Estimates from a network trained on simulations for real and hypothetical materials (not simulated directly)

At the ML-HSE06 + spin-orbit coupling level, the Al0.875Ga0.125As0.3125P0.6875–In0.3125Al0.25Ga0.4375As0.8125Sb0.1875 heterointerface, coherently strained to (110)-oriented In0.5Ga0.5As (remark: this method failed a lab check) shows a ΔEv (first layer relative to the second layer) of -0.61 eV.
At the ML-r2SCAN+U and HSE06 level, sodium ferrate (P2_1/c) shows a high-frequency dielectric constant ε∞ of 3.00.
At the ML-r²SCAN level, Cu2Ir7Y2La (10-11) (R-3m) shows a work function φ of 3.26 eV.
According to ML-r2SCAN+U and HSE06, Al3ScSr2O8 (P4/mmm) has a low-frequency dielectric constant of 15.4.
At the ML-PBEsol level, Pd2Mn (I4/mmm) shows a bulk resistivity at room temperature of 7.1 μΩ·cm.
At the ML-r2SCAN+rVV10 level, CuLiSbTe3 (P2_1/m) shows an enthalpy of formation of -0.32 eV/atom.
According to ML-r2SCAN, quasi-harmonic to first order, Au3Sc (Pm-3m) has a mean linear thermal expansion coefficient at room temperature from r2SCAN of 16.1 ×10⁻⁶ K⁻¹.
At the ML-r²SCAN level, a dilute Bi solute in Sc (Fm-3m) shows a solution energy E_sol (elemental solute reference) of -1.72 eV.